Machine-learning estimates for materials that may not exist (not calculations)

[ML-HSE06] Br2 F1 Mo1(33-1) surface (C2/c, no. 15), from the bulk band edges: valence band maximum below the vacuum level = 6.9 eV
[ML-r²SCAN] Ba1 La1 Nb1 O6 V1(112) surface (I-4, no. 82), from the bulk band edges: valence band maximum below the vacuum level = 3.2 eV
[ML-HSE06] LiMn2(PO4)2 (P21), (001) surface, from the bulk band edges: valence band maximum below the vacuum level = 7.4 eV
[ML-HSE06] Al3GaSb4 (I-42m), (100) surface, from the bulk band edges: valence band maximum below the vacuum level = 5.1 eV
[ML-HSE06] Al1 F1 O4 Se1(111) surface (C2/c, no. 15), from the bulk band edges: valence band maximum below the vacuum level = 10.8 eV
[ML-HSE06] Mo1 O3(101) surface (P4/nmm, no. 129), from the bulk band edges: valence band maximum below the vacuum level = 9.1 eV
[ML-HSE06] Ag1 F6 Rb1(11-20) surface (R-3m, no. 166), from the bulk band edges: valence band maximum below the vacuum level = 10.6 eV
[ML-r2SCAN+rVV10] Br6 In1 Rb1(-111) surface (P1, no. 1), from the bulk band edges: valence band maximum below the vacuum level = 6.9 eV
[ML-HSE06] Ba3 Co4 F22 W2(001) surface (P2_1/c, no. 14), from the bulk band edges: valence band maximum below the vacuum level = 5.5 eV
[ML-HSE06] Na2MnTeO6 (R3), (21-31) surface, from the bulk band edges: valence band maximum below the vacuum level = 7.3 eV
[ML-r²SCAN] O7 Pb4 Rb2(010) surface (P-1, no. 2), from the bulk band edges: valence band maximum below the vacuum level = 4.5 eV
[ML-HSE06] Cd1 Cs1 Sc1 Te3(021) surface (Cmcm, no. 63), from the bulk band edges: valence band maximum below the vacuum level = 4.5 eV
[ML-r2SCAN+rVV10] Cs3 Nb1 Te3(011) surface (P2_1/c, no. 14), from the bulk band edges: valence band maximum below the vacuum level = 2.7 eV
[ML-HSE06] Mo2 O7 Zn1(1-32) surface (P1, no. 1), from the bulk band edges: valence band maximum below the vacuum level = 9.3 eV
[ML-HSE06] Ga2 N4 Sr3(101) surface (C2/c, no. 15), from the bulk band edges: valence band maximum below the vacuum level = 3.0 eV
[ML-r²SCAN] Ba2 O2 Pt1(101) surface (I4/mmm, no. 139), from the bulk band edges: valence band maximum below the vacuum level = 2.1 eV
[ML-r2SCAN+rVV10] C13H18N2O7(10-2) surface (P1, no. 1), from the bulk band edges: valence band maximum below the vacuum level = 5.9 eV
[ML-r2SCAN+rVV10] Al4 As4 Cd1 Se1(031) surface (Imm2, no. 44), from the bulk band edges: valence band maximum below the vacuum level = 5.6 eV
[ML-r2SCAN+U] Sr3Co8Cu2Ni3O20 (C2/m), (201) surface, from the bulk band edges: valence band maximum below the vacuum level = 4.7 eV
[ML-HSE06] In1 La3 S24 Sc3 Tb9(510) surface (Cm, no. 8), from the bulk band edges (remark: 4f levels left out): valence band maximum below the vacuum level = 6.4 eV
[ML-HSE06] CsInS2 (R-3m), (11-20) surface, from the bulk band edges: valence band maximum below the vacuum level = 5.1 eV
[ML-r2SCAN+U] CoAs2O6 (P-31m), (10-11) surface, from the bulk band edges: valence band maximum below the vacuum level = 8.1 eV
[ML-r2SCAN+rVV10] Bi1 F11 La2(101) surface (Ibam, no. 72), from the bulk band edges: valence band maximum below the vacuum level = 9.5 eV
[ML-r²SCAN] O9 Sc1 V3(100) surface (C2/c, no. 15), from the bulk band edges: valence band maximum below the vacuum level = 8.6 eV